# Estimates from a network trained on simulations for materials that may not exist (not simulated directly)

When a neutral C vacancy in ScZr7C8 in Fm-3m (C-rich) is calculated with ML-r2SCAN meta-GGA, the defect formation energy is 0.17 eV.

When neutral $\mathrm{Va_{Rb}}$ in rubidium scandium fluoride (RbScF$_4$) in C2/c, #15 (in the rubidium-rich limit) is calculated with ML-r2SCAN meta-GGA, the defect formation energy is 7.77 eV.

When a neutral Mg vacancy in MgHf3N4 in Cmmm (Mg-rich) is calculated with ML-r2SCAN meta-GGA, the defect formation energy is 1.91 eV.

When neutral $\mathrm{Va_{N}}$ in neodymium indium nitride (Nd$_2$InN$_3$) in Pnma, #62 (in the nitrogen-rich limit) is calculated with ML-r2SCAN meta-GGA, the defect formation energy is 1.27 eV.

When a neutral O vacancy in ZnNi4NbO8 in R3m (O-rich) is calculated with ML-r2SCAN meta-GGA, the defect formation energy is 2.81 eV.

We ran ML-r2SCAN meta-GGA on neutral $\mathrm{Va_{O}}$ in ThO$_4$C in Pmma, #51 (in the oxygen-rich limit) and found that its defect formation energy is 4.49 eV.

We ran ML-r2SCAN meta-GGA on neutral $\mathrm{Va_{Cu}}$ in Ti-Cu-Au compound Ti$_5$Cu$_4$Au in P4/mmm, #123 (in the copper-rich limit) and found that its defect formation energy is 1.47 eV.

When neutral $\mathrm{Va_{O}}$ in barium aluminum oxide (Ba$_2$Al$_6$O$_{11}$) in Pnnm, #58 (in the oxygen-rich limit) is calculated with ML-r2SCAN meta-GGA, the defect formation energy is 6.59 eV.

We ran ML-HSE06 hybrid DFT on a neutral O vacancy in Ca4W3TeO16 in C2 (O-rich) and found that its defect formation energy is 1.91 eV.

We ran ML-r2SCAN meta-GGA on a neutral Cu vacancy in CuMg2InS4 in I-42m (Cu-rich) and found that its defect formation energy is 1.05 eV.

When neutral $\mathrm{Va_{Al}}$ in Rh$_2$Cu$_2$Al$_2$BeO in P4/mmm, #123 (in the aluminum-rich limit) is calculated with ML-r2SCAN meta-GGA, the defect formation energy is 2.39 eV.

We ran ML-r2SCAN meta-GGA on a neutral S vacancy in Na3Y2PuS6 in C2/m (S-rich) and found that its defect formation energy is 4.82 eV.

When neutral $\mathrm{Va_{N}}$ in cerium hafnium zirconium nitride (Ce$_3$Hf$_{28}$Zr$_4$N$_{31}$) in P1, #1 (in the nitrogen-rich limit) is calculated with ML-r2SCAN meta-GGA, the defect formation energy is 2.54 eV.

When neutral $\mathrm{Va_{Ag}}$ in silver tantalum tungsten sulfide (AgTaWS$_4$) in Cmcm, #63 (in the silver-rich limit) is calculated with ML-r2SCAN+rVV10, the defect formation energy is 0.21 eV.

When a neutral N vacancy in ErNbN2 in R-3m (N-rich) is calculated with ML-r2SCAN meta-GGA, the defect formation energy is 3.20 eV.

When neutral $\mathrm{Va_{O}}$ in calcium nickel oxide (CaNiO$_3$) in Pnma, #62 (in the oxygen-rich limit) is calculated with ML-r2SCAN+U, the defect formation energy is 0.65 eV.

We ran ML-r2SCAN meta-GGA on neutral $\mathrm{Va_{P}}$ in gallium aluminum phosphide (GaAl$_4$P$_5$) in Imm2, #44 (in the phosphorus-rich limit) and found that its defect formation energy is 4.32 eV.

When neutral $\mathrm{Va_{Ni}}$ in calcium nickel silicide (Ca$_2$Ni$_3$Si$_2$) in Pbam, #55 (in the nickel-rich limit) is calculated with ML-r2SCAN meta-GGA, the defect formation energy is 1.27 eV.

We ran ML-r2SCAN meta-GGA on a neutral O vacancy in CrBr2·2H2O in C2/m (O-rich) and found that its defect formation energy is 3.41 eV.

When neutral $\mathrm{Va_{N}}$ in Bi$_4$SnO$_2$N$_4$ in P-1, #2 (in the nitrogen-rich limit) is calculated with ML-r2SCAN meta-GGA, the defect formation energy is 0.59 eV.

We ran ML-r2SCAN meta-GGA on a neutral C vacancy in Cs2SrC4 in I41/a (C-rich) and found that its defect formation energy is 1.19 eV.

When neutral $\mathrm{Va_{Fe}}$ in Sc-Fe-Pd compound Sc$_3$FePd$_2$ in P4/mmm, #123 (in the iron-rich limit) is calculated with ML-r2SCAN meta-GGA, the defect formation energy is 0.59 eV.

When neutral $\mathrm{Va_{Ga}}$ in Zn-Ga compound Zn$_7$Ga in Fm-3m, #225 (in the gallium-rich limit) is calculated with ML-r2SCAN meta-GGA, the defect formation energy is 0.10 eV.

We ran ML-DFT (PBEsol) on neutral $\mathrm{Va_{C}}$ in titanium tantalum carbide (TiTaC$_2$) in R-3m, #166 (in the carbon-rich limit) and found that its defect formation energy is 0.72 eV.

When neutral $\mathrm{Va_{Se}}$ in cadmium tin selenide (Cd$_4$SnSe$_6$) in Cc, #9 (in the selenium-rich limit) is calculated with ML-r2SCAN+rVV10, the defect formation energy is 1.54 eV.

When neutral $\mathrm{Va_{Pd}}$ in scandium palladium antimonide (ScPd$_5$Sb) in P4/mmm, #123 (in the palladium-rich limit) is calculated with ML-r2SCAN meta-GGA, the defect formation energy is 1.38 eV.

When neutral $\mathrm{Va_{O}}$ in strontium aluminum tantalum oxide (SrAlTaO$_5$) in C2/c, #15 (in the oxygen-rich limit) is calculated with ML-r2SCAN meta-GGA, the defect formation energy is 6.65 eV.

We ran ML-r2SCAN+rVV10 on neutral $\mathrm{Va_{S}}$ in Hg$_2$SiS$_4$ in I-4, #82 (in the sulfur-rich limit) and found that its defect formation energy is 1.83 eV.

When a neutral Se vacancy in CuCd2InSe4 in I-42m (Se-rich) is calculated with ML-r2SCAN+rVV10, the defect formation energy is 2.62 eV.

When a neutral O vacancy in Ca2ZnMoO6 in P21/c (O-rich) is calculated with ML-r2SCAN meta-GGA, the defect formation energy is 4.68 eV.

We ran ML-r2SCAN meta-GGA on neutral $\mathrm{Va_{Co}}$ in manganese cobalt palladium phosphide (MnCoPdP) in F-43m, #216 (in the cobalt-rich limit) and found that its defect formation energy is 0.14 eV.

We ran ML-r2SCAN meta-GGA on a neutral Ni vacancy in FeNiGa4 in P4/mmm (Ni-rich) and found that its defect formation energy is 1.15 eV.